1. Sc2MgAs [P21/m]: ML-r2SCAN meta-GGA density 3.7 g/cm³
2. LaAu2B [P6222], neutral Au vacancy, Au-rich: ML-r2SCAN meta-GGA change of net moment 0.0 μB
3. Ta3WTe4 [No. 38]: ML-r2SCAN meta-GGA reflectance (650 nm) 43 %
4. BaCaAgBi [No. 216]: ML-r²SCAN shifted to the HSE06 gap+SOC efficiency of an ideal solar cell 0.5 μm thick by direct absorption 1 %